Surrogate-model predictions

1. PtSe₂(0001) on a MgAg(100) substrate: ML-predicted r2SCAN+rVV10 work of separation 1.32 J/m²
2. NbRh₃(100) on a PtCoO₂(0001) substrate: ML-predicted r2SCAN+rVV10 work of separation 6.68 J/m²
3. La-terminated La₂SiO₅(010) (X1 oxyorthosilicate type)–CuAu(101) interface: ML-predicted r2SCAN+rVV10 (remark: this method failed a lab check: a work of adhesion's change between two substrates) work of separation 0.94 J/m²
4. ZrO₂(001) (baddeleyite structure)–Zr(0001) interface: ML-predicted r2SCAN+rVV10 (remark: this method failed a lab check: a work of adhesion's change between two substrates) work of separation 2.73 J/m²
5. Cu₂SnTe₃(010) on an InN(11-20) substrate: ML-predicted r2SCAN+rVV10 (remark: this method failed a lab check: work of separation) work of separation 0.85 J/m²
6. BaMgF₄(010) on an orthorhombic SrZrO₃(001) substrate: ML-predicted r2SCAN+rVV10 work of separation 0.98 J/m²
7. MgCu₂(100) on an AgYTe₂(001) substrate: ML-predicted r2SCAN+rVV10 (remark: this method failed a lab check: work of separation) work of separation 1.07 J/m²
8. P4/mmm TiAl(001) on Pmna PdP2O6(210): ML-predicted r2SCAN+rVV10 (remark: this method failed a lab check: work of separation) work of separation 4.01 J/m²
9. Fm-3m NdTe(100) on P-6m2 NbN(10-10): ML-predicted r2SCAN+rVV10 work of separation 1.61 J/m²
10. Fe₃Al₂Si₄(010) on an A15 W(110) substrate: ML-predicted r2SCAN+rVV10 work of separation 5.42 J/m²
11. NiSb(0001) on a NiSi₂(111) substrate: ML-predicted r2SCAN+rVV10 work of separation 3.84 J/m²
12. NdHg(100) on a ZnO(10-10) substrate: ML-predicted r2SCAN+rVV10 (remark: this method failed a lab check: work of separation) work of separation 2.36 J/m²
13. Pnma NiSi(011) on I41/amd ThSiO4(110): ML-predicted r2SCAN+rVV10 (remark: this method failed a lab check: work of separation) work of separation 1.4 J/m²
14. NiB(110) on a RbErS₂(0001) substrate: ML-predicted r2SCAN+rVV10 (remark: this method failed a lab check: work of separation) work of separation 0.44 J/m²
15. As₂S₃(010) on a RuSi(110) substrate: ML-predicted r2SCAN+rVV10 work of separation 1.17 J/m²
16. Ir(111) on an Ag(111) substrate: ML-predicted r2SCAN+rVV10 work of separation 3.24 J/m²
17. TiB(001) on a HgCdO₂(010) substrate: ML-predicted r2SCAN+rVV10 (remark: this method failed a lab check: work of separation) work of separation 4.44 J/m²
18. Al(110) on a Pd₃Sn(110) substrate: ML-predicted r2SCAN+rVV10 work of separation 4.48 J/m²
19. HfO₂(010) (Pbca) on a GeAsSe(001) substrate: ML-predicted r2SCAN+rVV10 work of separation 0.49 J/m²
20. I4/mmm Gd2BiO2(001) on I4/mmm In(101): ML-predicted r2SCAN+rVV10 work of separation 1.61 J/m²
21. PrOI(001) on a SrO(100) substrate: ML-predicted r2SCAN+rVV10 work of separation 0.2 J/m²
22. Mo(111) on a Zr₃Al₃C₅(0001) substrate: ML-predicted r2SCAN+rVV10 work of separation 3.07 J/m²
23. MgWO₄(010) (wolframite type)–CuZn(110) interface: ML-predicted r2SCAN+rVV10 (remark: this method failed a lab check: a work of adhesion's change between two substrates) work of separation 0.54 J/m²
24. ZnO(11−20) (wurtzite type)–TiN(001) interface: ML-predicted r2SCAN+rVV10 (remark: this method failed a lab check: a work of adhesion's change between two substrates) work of separation 1.12 J/m²
25. Ni₃S₂(01-12) on a Pt₂Si₃(0001) substrate: ML-predicted r2SCAN+rVV10 work of separation 2.74 J/m²
26. ZnF₂(100) (rutile type)–Ag(001) interface: ML-predicted r2SCAN+rVV10 (remark: this method has passed no lab check, and failed one on pairs that react) work of separation 0.48 J/m²
27. TaN(11-20) (P-6m2) on a Ba₂OTe(001) substrate: ML-predicted r2SCAN+rVV10 (remark: this method failed a lab check: work of separation) work of separation 1.49 J/m²
28. YSi(010) on a Mg₂Si(111) substrate: ML-predicted r2SCAN+rVV10 (remark: this method failed a lab check: work of separation) work of separation 1.47 J/m²
29. Pd(110) on a Si(111) substrate: ML-predicted r2SCAN+rVV10 (remark: this method failed a lab check: work of separation) work of separation 3.87 J/m²
30. hexagonal MoTe₂(0001) on a Na₂S(111) substrate: ML-predicted r2SCAN+rVV10 work of separation 0.26 J/m²
31. Ti₅Si₄(001) on a MgO(100) substrate: ML-predicted r2SCAN+rVV10 (remark: this method failed a lab check: work of separation) work of separation 1.18 J/m²
32. WB₂(0001) on a ZrTe₅(010) substrate: ML-predicted r2SCAN+rVV10 work of separation 1.98 J/m²